Predictions of a model fitted to DFT (not simulated directly)

[ML-DFT-r2SCAN] Sc₄GaSnGe₂B₄ (C2): B0 = 115 GPa
[ML-DFT-r2SCAN] Li₃Mg₃Al₂₃Fe₆ (P6₃mc): B0 = 91 GPa
[ML-DFT-r2SCAN] V₅Nb₃N₁₂ (R3̄): B0 = 263 GPa
[ML-DFT-r2SCAN] Zr₂NbMo₃ (R3̄m): B0 = 183 GPa